Estimates, from a fitted model

# ML-estimated enthalpy of formation from the elements [eV/atom]; ML-estimated mean atomic volume [Å³/atom]; ML-estimated bulk modulus [GPa]
potassium rubidium titanium chloride K1.7Rb0.3TiCl6 is -2.03, 27, 15.5
Sn7Pt3 intermetallic is -0.48, 22, 111
lithium rhenium ruthenium oxide Li4Re2RuO11 is -1.88, 10.7, 75
Eu2 Ge2 O7 is -2.72, 13.5, 123
Ga2Co intermetallic is -0.26, 14.3, 128
F7 Na2 Sb1 is -2.69, 14.9, 25.1
CrCo2O5 (C2/m) is -1.52, 11.6, 97
LuZn3 intermetallic is -0.37, 17.8, 83
platinum antimonide Pt2Sb is -0.36, 17.7, 178
Cs2Pb intermetallic is -0.33, 50, 10.9
Ga1 H1 S2 (Pnma) is -0.65, 19.3, 27.4
sodium gold iodide NaAuI4 is -0.49, 37, 13.5
Co1 Si3 is -0.19, 13.4, 139
CsBi intermetallic is -0.49, 48, 13.3
Al1 Ba2 Li2 O12 P3 is -3.05, 12.6, 68
K3Sc2H6C3N9 is -0.63, 12.6, 38.7
CsSeH is -0.85, 30, 13.0
rubidium bismuth bromide RbBiBr4 is -1.18, 36, 12.0
Na2 O2 Sr1 is -2.15, 15.2, 66
titanium silicide Ti11Si19 is -0.62, 14.1, 148